Surrogate-model predictions

monoclinic hafnium oxide [P2₁/c], pair made of a Ta-on-Hf substitution and an Ag-on-Hf substitution by ML-HSE06 (remark: shallow levels aren't counted) -> charge-state transition level (-1/-2) under the CBM 3.9 eV
zinc-blende CdTe [F-43m], Ca on Cd's site next to Ti on Cd's site by ML-estimated HSE06 (remark: shallow levels aren't counted) -> donor ionization energy (+1/0) 0.66 eV
beta-silicon nitride, pair made of a Nb-on-Si substitution and a C-on-Si substitution by ML-predicted HSE06 (remark: shallow levels aren't counted) -> charge-state transition level (-3/-4) under the CBM 0.09 eV
β-gallium oxide [C2/m], pair made of a Mo-on-Ga substitution and a Fe-on-Ga substitution by estimated HSE06 (remark: shallow levels aren't counted) -> charge-state transition level (+3/+2) under the CBM 2.94 eV
diamond (carbon), pair made of a F interstitial and a substitutional Cl dopant by ML-predicted HSE06 (remark: shallow levels aren't counted) -> donor ionization energy (+1/0) 2.01 eV
α-alumina [R3̄c], pair made of a Ta-on-Al substitution and a C-on-Al substitution by ML-predicted HSE06 (remark: shallow levels aren't counted) -> charge-state transition level (-1/-2) under the CBM 2.26 eV
hexagonal lanthanum oxide [P3̄m1], pair made of a Cl-on-O substitution and a Be-on-La substitution by ML-predicted HSE06 (remark: shallow levels aren't counted) -> charge-state transition level (+4/+2) under the CBM 4.66 eV
disilicon dinitride oxide [Cmc2₁], pair made of a Mg-on-Si substitution and a Li-on-Si substitution by estimated HSE06 (remark: shallow levels aren't counted) -> charge-state transition level (-4/-5) under the CBM 2.42 eV
boron nitride [F4̄3m], pair made of a H interstitial and a Ca-on-B substitution by ML-estimated HSE06 (remark: shallow levels aren't counted) -> charge-state transition level (0/-2) under the CBM 0.5 eV
4H-silicon carbide, pair made of a N interstitial and an In-on-C substitution by ML-predicted HSE06 (remark: shallow levels aren't counted) -> charge-state transition level (-1/-2) under the CBM 0.5 eV
wurtzite ZnO [P63mc], C on O's site next to La on Zn's site by surrogate HSE06 (remark: shallow levels aren't counted) -> charge-state transition level (+3/+2) under the CBM 2.19 eV
ZnTe [F-43m], Fe on Zn's site next to interstitial O by ML-HSE06 (remark: shallow levels aren't counted) -> donor ionization energy (+1/0) 2.14 eV